Read every value below as a machine-learned estimate of what the stated method would give, not as a calculation or measurement. Some random noise has been added.

The short answer is that the ML-predicted r2SCAN segregation energy (dopant energy at the best interface site minus that inside the semiconductor) for H at an interstitial site at an interface site in the Eu (bcc)/Si(001) stack (remark: an idealized interface) is about -4.90 eV.
If you need the complex binding energy (sum of the two neutral formation energies minus that of the neutral pair) for substitutional Cr on the Zr site with one H atom in place of a host O atom as its nearest neighbour in Hf0.5Zr0.5O2 in hafnia's polar orthorhombic form, with Hf and Zr in alternate (001) planes, ML-predicted HSE06 gives 0.5 eV.
Estimated pair binding strength (energy by which the neutral pair lies below its separate neutral constituents) for the nearest-neighbour pair of Ni substituting for Ge and a single Na interstitial in SiGe, ordered as zinc blende (the real alloy is random) (ML-predicted HSE06): 1.3 eV.
If ML-predicted r2SCAN+rVV10 is used for a layer of In(101) on a substrate of α-cristobalite-type SiO2(101) with 1/4 ML of N sandwiched between them (remark: this method failed a lab check: a work of adhesion's change between two substrates), the resulting relaxed work of adhesion is about 0.1 J/m2.
Density functional theory with ML-predicted r2SCAN puts the interfacial dopant segregation energy for substitutional B at the buried interface of Sn (white tin)-covered Si(110) (remark: an idealized interface) at -0.47 eV.
Evaluating the segregation energy (minimum dopant energy over interface sites minus its energy within the semiconductor) for substitutional Al on the Si site placed at the Lu (hcp)-on-SiGe(110) interface (remark: an idealized interface) with ML-predicted r2SCAN gives -0.9 eV.
At the ML-predicted r2SCAN level, the relaxed work of adhesion for Au(111) on rock salt-type TiN(001) with Mn at an areal density of 13.4 nm^-2 trapped beneath the film (remark: not checked against measurements) is 2.7 J/m².
For the work of separation for Sn(100) on B-ended ScB2(11-21) (aluminium diboride structure) with an amount of Cl equivalent to 0.50 ML between them (remark: this method has passed no lab check, and failed one on pairs that react), the ML-predicted r2SCAN+rVV10 value is 0.9 J/m2.
ML-predicted HSE06 binding energy (drop in energy from two distant neutral defects to one neutral pair) for an extra B atom between lattice sites with Hf at a site normally held by Si as its nearest neighbour in SiGe (F-43m): about 1.0 eV.
